Learned estimates of DFT results for known or invented materials (not first-principles results)

ML-r2SCAN+rVV10 with HSE06 band edges gives Ru(0001) on C(001) (diamond structure) an n-type SBH of 4.46 eV.

ML-DFT (r2SCAN) predicts that Ti20Al3Si9 (Pm, no. 6) has a formation energy per atom of -0.65 eV per atom.

ML-hybrid DFT (HSE06) gives Zn16Si8O31S (P1, no. 1) a predicted band gap of 4.03 eV.

ML-DFT (r2SCAN) predicts that Ti8Nb2Al3Ir5 (Cmmm, no. 65) has a formation energy per atom of -0.75 eV per atom.

ML-hybrid DFT (HSE06) predicts that Cu2NiGeSe4 (C2) has a predicted band gap of 0.72 eV.

ML-r2SCAN+rVV10 gives a (20-1) slab of Au4Sn (C2/m, no. 12) a surface energy σ of 0.92 J/m².

ML-hybrid DFT (HSE06) predicts that MgSi2H2Cl2 (R-3m, no. 166) has a predicted band gap of 3.20 eV.

ML-r2SCAN+rVV10 predicts that Im-3m Li(110) on R-3c Ga2O3(0001) (remark: this method failed a lab check) has a work of interfacial separation of 2.64 J/m².

an ML model of the study of adsorption in HSE06+D4 (starting from r2SCAN's structures) gives the (10-14) surface of Na4UO2(CO3)3 (P-3c1) a ΔE_ads(OH) at the HSE06-D4 level of 1.84 eV.

ML-DFT (r2SCAN) predicts that GaTi15O32 (C2, no. 5) has a predicted band gap of 0.00 eV.

ML-DFT (r2SCAN) gives CsPdCu4AuP2 (P4/mmm, no. 123) a G-modulus of 22.8 GPa.

an ML model of a dielectric-dependent hybrid + spin-orbit coupling gives the LaxY1−xInO3 (x = 0.5)/KxAg1−xTaO3 (x = 0.5) heterojunction, strained to BaZrO3 (001) (remark: this method failed a lab check) a ΔEv (La0.5Y0.5InO3 relative to K0.5Ag0.5TaO3) of -0.25 eV.

ML-r2SCAN+rVV10 gives Ba3MgNb2O9(0001)/Rb2Se(111) (remark: this method failed a lab check) a work of interfacial separation of 1.02 J/m².

ML-r2SCAN and r2SCAN+rVV10 predicts that RbH (Fm-3m, no. 225) has a static εr of 7.1.

an ML model of the study of a defect (r2SCAN, against HSE06's band edges) predicts that Cl_i in ordered Hf0.5Ti0.5O2 (P-1, no. 2) (remark: further charges may be stable) has a formation energy of the defect with the Fermi level at mid-gap, under growth conditions that favour it of 5.24 eV.

ML-DFT (r2SCAN) gives the (041) surface of YSiSn2 (Cmcm) a vacuum work function of 4.13 eV.

ML-DFT (r2SCAN) predicts that PrPd4Te2 (P42/mnm, no. 136) (remark: without LO-TO splitting) has a highest-frequency Γ mode without LO–TO splitting of 188 1/cm.

ML-DFT (r2SCAN) gives Li3Te2 (R32, no. 155) (remark: without LO-TO splitting) a highest-frequency Γ mode without LO–TO splitting of 340 1/cm.

ML-DFT (r2SCAN) predicts that Sc9Ti4N13 (R-3m, no. 166) has an intrinsic resistivity at 300 K of 25.7 μΩ-cm.

ML-DFT (r2SCAN) predicts that YF3 (Cmcm, no. 63) has a high-frequency relative permittivity of 2.47.

ML-HSE06 on a learned potential's paths gives Cu migration by the vacancy mechanism in CuScS2 (I-42d) (charge: 1, path: the easiest) an E_mig of 0.66 eV.

ML-DFT (r2SCAN) predicts that the (20-1) surface of Hf2Sb (C2/m) has a surface energy σ of 1.28 J/m².

ML-DFT (r2SCAN) gives a-Si-Mg-Ta-O (cation ratio Si:Mg:Ta = 84:9:7) (remark: a learned potential made the glass) a predicted electronic gap counting tail states of 4.09 eV.

ML-DFT (r2SCAN) predicts that a film of AlHf on ZrO2 (remark: a learned potential made the glass) has an unrelaxed work of separation of 3.16 J/m².

ML-DFT (r2SCAN) gives a (001) slab of Ir6Pd (Cmcm, no. 63) a vacuum work function of 5.11 eV.

ML-r2SCAN+rVV10 with HSE06 band edges predicts that V on Tc's site in Na3Ca2TcO6 (C2/m) (in the growth that favours it most) (remark: further charges may be stable) has a defect formation energy E^f for a mid-gap Fermi level of 0.48 eV.

ML-DFT (r2SCAN) predicts that the (010) surface of Fe5CuB4 (Pmmm) has a NH3 adsorption energy (r2SCAN) of -0.96 eV.

ML-DFT (r2SCAN) predicts that Nb6Ag8Pd5Rh3Au4 (I4/m, no. 87) has a bulk elastic modulus of 168 GPa.

ML-DFT (r2SCAN) predicts that a (001) slab of Cs2MnSe2 (P42/m, no. 84) has an IP of 2.65 eV.

ML-r2SCAN with HSE06 band edges gives Sn_O in Zn2MoO4(TeO3) (P21, no. 4) (under the most favorable growth conditions for the defect) (remark: further charges may be stable) a defect formation energy E^f for a mid-gap Fermi level of 3.61 eV.

ML-r2SCAN+rVV10 gives the (150) surface of Zr2NiCN2 (Immm) a vacuum work function of 3.74 eV.

ML-hybrid DFT (HSE06) gives Rb2BiMoO4(VO4) (Ibca, no. 73) a predicted band gap of 4.42 eV.